# ML estimates for real and hypothetical materials

CeBiH2Cl4 (P-6m2, No. 187); ML-HSE06; estimated band gap: 3.35 eV
Im-3m K(100) on R-3m Bi2Te3(0001); ML-r2SCAN+rVV10 with HSE06 band edges (remark: this method failed a lab check); electron barrier: -0.97 eV
Y2PdGe (Fm-3m, No. 225), palladium–germanium anti-site defect pair, charge: 0; ML-r2SCAN; energy to exchange two nearby atoms: 0.67 eV
HgAlO(SbO4) (P21/c, No. 14), (10-2) slab, from the bulk band edges; ML-r2SCAN; ionization potential: 7.38 eV
amorphous N43B30Ti27 oxide; ML-r2SCAN+rVV10 (remark: a learned potential made the glass); Young's modulus: 51.6 GPa
Sr2SiO4 (strontium orthosilicate) (P21/c, No. 14), nitrogen atom occupying an oxygen lattice site (N_O); ML-HSE06 (remark: further charges may be stable); transition level above valence band (0/-1): 2.76 eV
cubic NaCl(100)/tetragonal GeO2(100); ML-r2SCAN+rVV10 with HSE06 band edges; valence offset (film less substrate): 1.53 eV
6H-SiC(000-1) with an AuGa2 overlayer; ML-r2SCAN with HSE06 band edges (remark: this method failed a lab check); electron barrier: 2.12 eV